Machine-learning estimates for known or invented materials (not first-principles results)

With ML-r²SCAN with HSE06's shift, we obtain for amorphous gallium-arsenic-selenium (7 at.% Ga, 19 at.% As and 74 at.% Se) (remark: a learned potential made the glass; this method failed a lab check) an estimated Tauc gap of 1.5 eV. Calculations on amorphous Sr/Ta-doped SiO2 (11 cation % Sr and 8 cation % Ta) with ML-HSE06 (remark: a learned potential made the glass) yield an estimated gap with tail states of 5.3 eV. Calculations on NiSnOSe (P-1) with ML-r²SCAN and HSE06 yield an electronic permittivity of 10. With ML-r²SCAN+rVV10, we obtain for the (011) facet of Mg3H2F4 (Aea2) a surface energy of 0.8 J/m². Calculations on Hf2GaGe2 (P-3) with ML-r2SCAN yield a plasma frequency of 3.4 eV. Calculations on KTe2Br5 (I4/mcm) with ML-r²SCAN+rVV10 (remark: without LO-TO splitting) yield a top optical phonon of 198 cm⁻¹. Calculations on a Sb-for-Ge substitution in Al2Ge2O7 (C2/c) with ML-HSE06 (remark: further charges may be stable) yield a transition level above valence band (+1/0) of 3.8 eV. With ML-HSE06 with spin–orbit coupling, we obtain for the CdS1−xSex (x = 0.6875)/InxAl1−xAs (x = 0.8125) interface on GaSb(110) (remark: this method failed a lab check) a hole barrier from the first layer into the second of -0.9 eV. Calculations on amorphous Hf16.5Ca15.6Al11.3O39.1N17.6 with ML-r²SCAN+rVV10 (remark: a learned potential made the glass) yield a density of 5.7 g/cm³. With ML-HSE06, we obtain for RbSrCoH6 (F-43m) an estimated band gap of 4.3 eV. With ML-r2SCAN, we obtain for Y2Hf6Zn9Co2Ge7Pt7 (P-62m) a bulk modulus of 146 GPa. Calculations on Cu(001) on SrMoO4(001) (scheelite structure) with ML-r²SCAN+rVV10 (remark: this method failed a lab check) yield a work of separation of 0.7 J/m².